Output of a DFT surrogate for real and hypothetical materials.

According to ML-r2SCAN with HSE06 band edges, a N-on-O substitution in monoclinic MoCr$_2$Y$_6$O$_{18}$ (space group No. 8) (remark: further charges may be stable) has a transition level above valence band (+1/0) of 1.1 eV.
At the ML-DD-RSH-CAM level, a Si-on-As substitution in orthorhombic CoFeTaHfAs$_2$ (space group No. 31) (remark: further charges may be stable) shows a transition level above valence band (+1/0) of 0.2 eV.
According to ML-HSE06, a Mo-on-Sb substitution in hexagonal Ba$_3$SbP (space group No. 194) (remark: further charges may be stable) has a transition level above valence band (+1/0) of 0.5 eV.
According to ML-DD-RSH-CAM, Si on Ga's site in LaGaO3 (space group Pnma) (remark: further charges may be stable) has a transition level above valence band (+1/0) of 6.5 eV.
At the ML-r2SCAN+rVV10 with HSE06 band edges level, a La-on-Ca substitution in tetragonal Ca$_4$Sb$_2$O (space group No. 139) (remark: further charges may be stable) shows a transition level above valence band (+1/0) of 1.6 eV.
At the ML-HSE06 level, a H interstitial in orthorhombic Hf$_2$CuLaN$_4$ (space group No. 63) (remark: further charges may be stable) shows a transition level above valence band (+1/0) of 1.0 eV.
According to ML-HSE06, an O vacancy in hexagonal Mo$_3$Eu$_2$O$_8$ (space group No. 186) (remark: further charges may be stable) has a transition level above valence band (+1/0) of 0.8 eV.
At the ML-r2SCAN with HSE06 band edges level, N on O's site in Ba2SrO3 (space group Immm) (remark: further charges may be stable) shows a transition level above valence band (+1/0) of 1.0 eV.
According to ML-HSE06, a Mo-on-vanadium substitution in tetragonal V$_5$SbO$_{15}$ (space group No. 85) (remark: further charges may be stable) has a transition level above valence band (+1/0) of 2.1 eV.
According to ML-r2SCAN with HSE06 band edges, Dy on Mg's site in MgGeN2 (space group I-42d) (remark: further charges may be stable; 4f levels left out) has a transition level above valence band (+1/0) of 3.9 eV.
According to ML-r2SCAN+rVV10 with HSE06 band edges, an O-on-As substitution in tetragonal CdAs$_2$ (space group No. 98) (remark: further charges may be stable) has a transition level above valence band (+1/0) of 0.9 eV.
According to ML-HSE06, a Nb-on-Ti substitution in tetragonal TiO$_2$ (space group No. 141) (remark: further charges may be stable) has a transition level above valence band (+1/0) of 3.7 eV.